# Approximate values from a learned model for possibly hypothetical materials

Within ML-r²SCAN with HSE06 band edges, a native fluorine interstitial (F_i) in trigonal K2SiF6 in P-3m1, #164 (growth conditions giving the lowest defect formation energy) (remark: further charges may be stable) is found to have a formation energy with Fermi level in mid gap of 1.2 eV.

Magnesium in an interstitial position (Mg_i) in monoclinic Sb2SeS2 in P21/c, #14 (growth conditions giving the lowest defect formation energy) was studied in ML-r²SCAN+rVV10 with HSE06 band edges (remark: further charges may be stable), where its formation energy with Fermi level in mid gap equals 1.5 eV.

Within ML-r²SCAN with HSE06 band edges, As on Se's site in ZnSe in F-43m (in the growth that favours it most) (remark: further charges may be stable) is found to have a formation energy with Fermi level in mid gap of 0.5 eV.

Within an ML model of the study of a defect (r²SCAN, against HSE06's band edges), hydrogen in an interstitial position (H_i) in monoclinic Tm4SiO8 in C2/m, #12 (remark: further charges may be stable) is found to have a defect's formation energy in mid-gap, under the growth that favours it of 1.1 eV.

Within ML-r²SCAN+rVV10 with HSE06 band edges, Mg on In's site in InAl3As4 in P-43m (in the growth that favours it most) (remark: further charges may be stable) is found to have a formation energy with Fermi level in mid gap of 0.2 eV.

Within ML-r²SCAN with HSE06 band edges, antimony replacing selenium (Sb_Se) in tetragonal CuZn2InSe4 in I-42m, #121 (growth conditions giving the lowest defect formation energy) (remark: further charges may be stable) is found to have a formation energy with Fermi level in mid gap of 1.3 eV.

Tungsten replacing oxygen (W_O) in tetragonal BaSr2GaO4F in I4/mcm, #140 (growth conditions giving the lowest defect formation energy) was studied in ML-r²SCAN with HSE06 band edges (remark: further charges may be stable), where its formation energy with Fermi level in mid gap equals 5.4 eV.

A native sodium interstitial (Na_i) in monoclinic Na2PbS2 in C2/c, #15 (growth conditions giving the lowest defect formation energy) was studied in ML-r²SCAN with HSE06 band edges (remark: further charges may be stable), where its formation energy with Fermi level in mid gap equals 0.5 eV.

Phosphorus replacing tellurium (P_Te) in monoclinic Sb2Te3 in C2/m, #12 (growth conditions giving the lowest defect formation energy) was studied in ML-r²SCAN+rVV10 with HSE06 band edges (remark: further charges may be stable), where its formation energy with Fermi level in mid gap equals 0.5 eV.

Within ML-r²SCAN with HSE06 band edges, hydrogen in an interstitial position (H_i) in tetragonal RbTlSe2 in I4/mcm, #140 (growth conditions giving the lowest defect formation energy) (remark: further charges may be stable) is found to have a formation energy with Fermi level in mid gap of 1.1 eV.

Nickel in an interstitial position (Ni_i) in rhombohedral ScAlO3 in R3c, #161 was studied in an ML model of the study of a defect (r²SCAN, against HSE06's band edges) (remark: further charges may be stable), where its defect's formation energy in mid-gap, under the growth that favours it equals 3.3 eV.

Within an ML model of the study of a defect (r²SCAN, against HSE06's band edges), fluorine in an interstitial position (F_i) in tetragonal CuZn2GaTe4 in I-42m, #121 (remark: further charges may be stable) is found to have a defect's formation energy in mid-gap, under the growth that favours it of 0.9 eV.